At the ML-DFT (r2SCAN) level, a (001) slab of triclinic Cu3 Mg1 O16 Ti8 (P$\bar{1}$) shows a surface energy σ of 0.9 J m-2.
According to ML-DFT (r2SCAN), triclinic Ge1 Mn5 O36 V12 (P$\bar{1}$) has a high-frequency dielectric constant of 6.4.
At the ML-DFT (r2SCAN) level, tetragonal As1 Ru1 Sm1 (P4/nmm) shows a free-carrier plasma frequency of 3.0 eV.
According to ML-DFT (r2SCAN), cubic Ag1 Al5 Se8 (F$\bar{4}$3m) has a bulk elastic modulus of 75 GPa.
At the ML-DFT (r2SCAN) level, RbNaHoTaO5 (P4/nmm) shows a CBM effective mass of 0.7 m_0.
At the ML-r²SCANh level, tetragonal Al1 Be6 Cu1 Mg4 Te16 Zn4 (I$\bar{4}$) shows an ε(0) of 9.
At the ML-DFT (r2SCAN) level, the Ga$_2$AsSb(001)/LaIr$_5$ interface shows an interface energy E$_{int}$ of -0.6 J m-2.
At the ML-hybrid DFT (HSE06) level, orthorhombic Be1 Co2 O6 Sn1 (Pnma) shows an estimated VBM–CBM gap of 3.7 eV.
At the ML-DFT (r2SCAN) level, orthorhombic Co2 Mo2 P9 V4 (Pmm2) shows a free-carrier plasma frequency of 2.0 eV.
According to ML-DFT (r2SCAN), monoclinic As1 Be2 P3 Sn2 (C2) has a ΔH$_f$ of -0.3 eV/atom.
According to ML-DFT (r2SCAN), orthorhombic Ag2 Ba2 Hg1 (Cmmm) has an estimated VBM–CBM gap of 0.0 eV.
At the ML-HSE06 + spin-orbit coupling level, the junction between Al$_{0.3125}$Ga$_{0.6875}$As$_{0.5}$P$_{0.5}$ and AlAs$_{1-x}$P$_x$ (x = 0.125) on a (001) GaAs substrate (remark: this method failed a lab check) shows a VBO (Al$_{0.3125}$Ga$_{0.6875}$As$_{0.5}$P$_{0.5}$ − AlAs$_{0.875}$P$_{0.125}$) of 0.3 eV.